Surrogate-model predictions

rutile SnO2 (P42/mnm), N on O's site next to Sr on Sn's site by ML-estimated HSE06 hybrid DFT (remark: shallow levels aren't counted) => transition level above valence band (+4/+3) 0.56 eV
ZnO (zinc monoxide), Luᵢ diffusion, charge state +3 by ML-HSE06 hybrid DFT => migration barrier 1.13 eV
AlN (aluminium nitride), diffusion of the Re_Al-V_Al complex, charge state +1 by surrogate r2SCAN meta-GGA => migration barrier 3.22 eV
β-gallium sesquioxide (#12), Pdᵢ diffusion, charge state +3 by estimated HSE06 hybrid DFT => migration barrier 0.88 eV
YOF (R-3m), Br migration by the interstitial mechanism, rhombohedral, charge -1 by estimated r2SCAN meta-GGA => migration barrier 1.47 eV
wurtzite beryllium monoxide (#186), vanadium interstitial defect adjacent to substitutional zinc on the beryllium site by surrogate HSE06 hybrid DFT => binding energy (positive if they attract) (Fermi level at the valence band's top) -1.12 eV
low quartz (silicon(IV) oxide), sodium–boron complex (Na_Si–B_Si) by estimated HSE06 hybrid DFT (remark: shallow levels aren't counted) => transition level below conduction band (-3/-4) 2.4 eV
monoclinic zirconium(IV) oxide (#14), strontium–silicon complex (Sr_Zr–Si_O) by ML-HSE06 hybrid DFT (remark: shallow levels aren't counted) => transition level above valence band (-2/-3) 3.92 eV
HfZrO₄ (hafnium zirconate) (#7), chromium–lanthanum complex (Crᵢ–La_Hf), chemically ordered alloy by ML-predicted HSE06 hybrid DFT => binding energy (positive if they attract) (La_Hf(-1) + Cr_i(+1) → La_Hf–Cr_i(0)) 0.46 eV
GaN (gallium mononitride), Mnᵢ diffusion, charge state +3 by surrogate HSE06 hybrid DFT => migration barrier 1.33 eV
AlAs (aluminium arsenide), vacancy–aluminum complex (V_As–Al_As) by ML-HSE06 hybrid DFT => binding energy (positive if they attract) (Al_As(-1) + v_As(0) → Al_As–v_As(-1)) 0.98 eV
α-aluminum(III) oxide (#167), tellurium–potassium complex (Te_O–K_Al) by ML-HSE06 hybrid DFT => binding energy (positive if they attract) (Fermi level at mid-gap) 0.73 eV
anatase TiO2 (I41/amd), Sc on Ti's site next to Y on Ti's site by ML-predicted HSE06 hybrid DFT (remark: shallow levels aren't counted) => transition level above valence band (+1/0) 0.81 eV
4H-SiC (P63mc), Cl on C's site next to S on C's site by surrogate HSE06 hybrid DFT (remark: shallow levels aren't counted) => transition level above valence band (+1/0) 2.89 eV
rutile GeO2 (P42/mnm), La on Ge's site next to Sr on Ge's site by ML-estimated HSE06 hybrid DFT => binding energy (positive if they attract) (La_Ge(-1) + Sr_Ge(-2) → La_Ge–Sr_Ge(-3)) -0.36 eV
InGaZnO₄ (indium gallium zinc oxide) (#10), oxygen–arsenic complex (O_In–As_Ga), chemically ordered alloy by estimated HSE06 hybrid DFT (remark: shallow levels aren't counted) => transition level above valence band (+1/0) 2.75 eV
GaAs (gallium monoarsenide), nitrogen–tantalum complex (Nᵢ–Ta_Ga) by surrogate HSE06 hybrid DFT => binding energy (positive if they attract) (Ta_Ga(+1) + N_i(0) → Ta_Ga–N_i(+1)) 1.25 eV
SrTiO3 (I4/mcm), F migration by the interstitial mechanism, tetragonal, charge -1 by ML-estimated r2SCAN meta-GGA => migration barrier 1.05 eV
β-trisilicon tetranitride, antimony–hafnium complex (Sb_Si–Hf_Si) by estimated HSE06 hybrid DFT (remark: shallow levels aren't counted) => transition level above valence band (-1/-2) 4.88 eV
2H-WSe2 (P63/mmc), Ta on W's site next to interstitial Fe by ML-estimated HSE06 hybrid DFT => binding energy (positive if they attract) (Fermi level at the conduction band's bottom) 0.34 eV
o-hafnium(IV) oxide (#29), manganese–magnesium complex (Mn_Hf–Mg_Hf) by ML-estimated HSE06 hybrid DFT (remark: shallow levels aren't counted) => transition level above valence band (-4/-5) 5.21 eV
zinc-blende boron monoarsenide (#216), diffusion of the Mo_B-V_B complex, charge state +2 by surrogate HSE06 hybrid DFT => migration barrier 4.01 eV
MgO (magnesium monoxide), diffusion of the Na_Mg-V_Mg complex, charge state -3 by estimated r2SCAN meta-GGA => migration barrier 2.05 eV
cubic yttrium sesquioxide, carbon–tin complex (Cᵢ–Sn_Y) by ML-estimated HSE06 hybrid DFT => binding energy (positive if they attract) (Sn_Y(+1) + C_i(-2) → Sn_Y–C_i(-1)) 1.7 eV